Surrogate-model predictions

| Formula | Method | Remark | Result |
|---|---|---|---|
| Ac(100) with a CrB$_{4}$(101) overlayer | ML-estimated r²SCAN+rVV10 | - | interface separation energy 2.9 J m⁻² |
| Fd-3m PrMg2(100) on Pm-3m BaZrO3(100) | ML-estimated r²SCAN+rVV10 | this method failed a lab check: work of separation | interface separation energy 1.9 J m⁻² |
| Ho(10-11) with a RuAl(111) overlayer | ML-estimated r²SCAN+rVV10 | - | interface separation energy 4.3 J m⁻² |
| Pnma IrGe(011) on P63/mmc Ti(10-11) | ML-estimated r²SCAN+rVV10 | - | interface separation energy 4.5 J m⁻² |
| Pnma IrGe(011) on I4/mmm Ba2ZnN2(110) | ML-estimated r²SCAN+rVV10 | this method failed a lab check: work of separation | interface separation energy 2 J m⁻² |
| ThRh$_{3}$(100) with a ZrH$_{2}$(101) overlayer | ML-estimated r²SCAN+rVV10 | - | interface separation energy 4.1 J m⁻² |
| Pm-3m TbHg(100) on Pnma SrNbO3(010) | ML-estimated r²SCAN+rVV10 | - | interface separation energy 2.5 J m⁻² |
| BeF$_{2}$(10-11) with a NdTe(100) overlayer | ML-estimated r²SCAN+rVV10 | this method failed a lab check: work of separation | interface separation energy 0.7 J m⁻² |
| Sb(0001) on a TiAl-ended antiperovskite-type Ti$_{3}$AlN(001) substrate | ML-estimated r²SCAN+rVV10 | this method has passed no lab check, and failed one on pairs that react | work of interfacial separation per unit area 1.6 J m⁻² |
| Cu$_{2}$CdSnS$_{4}$(001) with a PbTi$_{3}$O$_{7}$(100) overlayer | ML-estimated r²SCAN+rVV10 | - | interface separation energy 0.4 J m⁻² |
| rhombohedral LaAlO$_{3}$(10-14) with a LiBr(110) overlayer | ML-estimated r²SCAN+rVV10 | - | interface separation energy 0.8 J m⁻² |
| W$_{5}$Si$_{3}$(100) with a TaNi$_{2}$(112) overlayer | ML-estimated r²SCAN+rVV10 | - | interface separation energy 4.4 J m⁻² |
| CoSi(111) with a TiIr$_{3}$(111) overlayer | ML-estimated r²SCAN+rVV10 | - | interface separation energy 4.4 J m⁻² |
| Fm-3m Co2MnGa(100) on P-3m1 Sc2C(0001) | ML-estimated r²SCAN+rVV10 | - | interface separation energy 3.8 J m⁻² |
| IrSi(010) with a Ti$_{2}$C(111) overlayer | ML-estimated r²SCAN+rVV10 | - | interface separation energy 5.2 J m⁻² |
| Cmce Ba2PdF6(100) on I4/mcm Ba3TiS5(001) | ML-estimated r²SCAN+rVV10 | - | interface separation energy 1.2 J m⁻² |